Predictions of a model fitted to DFT for real and hypothetical materials

Q: What does ML-r²SCAN+rVV10 with HSE06 band edges give for Pm-3m ScF3(100) on R-3m RbHoSe2(10-14) (remark: 4f levels left out)?
A: The band offset VBM(ScF3) − VBM(RbHoSe2) is -5.72 eV.

Task: estimate the ML-r²SCAN+rVV10 with HSE06 band edges result for SiC(100) [F-43m] on a CaB2O4(101) substrate.
Answer: band offset VBM(SiC) − VBM(CaB2O4) 3.18 eV

Task: estimate the ML-r²SCAN+rVV10 with HSE06 band edges result for YCuO2(11-20) on a hexagonal CuI(0001)A substrate.
Answer: band offset VBM(YCuO2) − VBM(CuI) -0.79 eV

Q: What does ML-r²SCAN+rVV10 with HSE06 band edges give for CsICl2(01-12) on a cubic ZnS(110) substrate?
A: The band offset VBM(CsICl2) − VBM(ZnS) is -0.68 eV.

Task: estimate the ML-r²SCAN+rVV10 with HSE06 band edges result for SrO(100) on a ZnAl2Te4(100) substrate.
Answer: band offset VBM(SrO) − VBM(ZnAl2Te4) 0.69 eV

Task: estimate the ML-r²SCAN+rVV10 with HSE06 band edges result for I-42d MgSiAs2(001) on Cmce Ba5Sb4(100).
Answer: band offset VBM(MgSiAs2) − VBM(Ba5Sb4) -0.54 eV

Task: estimate the ML-r²SCAN+rVV10 with HSE06 band edges result for I-42m Cu2ZnGeSe4(101) on P42/mmc PtS(101).
Answer: band offset VBM(Cu2ZnGeSe4) − VBM(PtS) 0.21 eV

Q: What does ML-r²SCAN+rVV10 with HSE06 band edges give for CdF2(110) on a Mg2GeO4(111) substrate?
A: The band offset VBM(CdF2) − VBM(Mg2GeO4) is -2.14 eV.

Q: What does ML-r²SCAN+rVV10 with HSE06 band edges give for R-3m Bi2Te3(0001) on I-42d AgAlSe2(101)?
A: The band offset VBM(Bi2Te3) − VBM(AgAlSe2) is 0.29 eV.

Q: What does ML-r²SCAN+rVV10 with HSE06 band edges give for P-3m1 ZrS2(0001) on Pnnm OsSb2(010)?
A: The band offset VBM(ZrS2) − VBM(OsSb2) is -0.65 eV.

Task: estimate the ML-r²SCAN+rVV10 with HSE06 band edges result for SiO2(101) [I-42d] on an AgScSe2(10-10) substrate.
Answer: band offset VBM(SiO2) − VBM(AgScSe2) -4.18 eV

Task: estimate the ML-r²SCAN+rVV10 with HSE06 band edges result for BeO(11-20) on a V2O5(001) substrate.
Answer: band offset VBM(BeO) − VBM(V2O5) 1.31 eV

Task: estimate the ML-r²SCAN+rVV10 with HSE06 band edges result for cubic GeTe(100) on a Sr3SiO(010) substrate.
Answer: band offset VBM(GeTe) − VBM(Sr3SiO) -0.19 eV

Q: What does ML-r²SCAN+rVV10 with HSE06 band edges give for InGaO3(11-20) on a SiB3(110) substrate?
A: The band offset VBM(InGaO3) − VBM(SiB3) is -2.57 eV.

Q: What does ML-r²SCAN+rVV10 with HSE06 band edges give for C2/c Y2MoO6(100) on F-43m AgI(100)?
A: The band offset VBM(Y2MoO6) − VBM(AgI) is -1.45 eV.

Task: estimate the ML-r²SCAN+rVV10 with HSE06 band edges result for GeS(100) on an Ag2O(111) substrate, fit 2.
Answer: band offset VBM(GeS) − VBM(Ag2O) 0.28 eV